Approximate values from a learned model

ML-r2SCAN with HSE06 band edges run on Sc₂O₂Se [#164], missing oxygen atom (remark: further charges may be stable) finished: donor level (+1/0) above Ev = 1.48 eV
ML-DFT-r2SCAN run on NaOs(PO₄)₂ [#148] finished: hole effective mass = 5.5 m_e
ML-DFT-r2SCAN run on TbAu₅In [#119] finished: plasma energy ħω_p = 4.74 eV
ML-DFT-HSE06 run on Mg3MoN4 [Pmn21] finished: enthalpy of formation = -0.84 eV atom⁻¹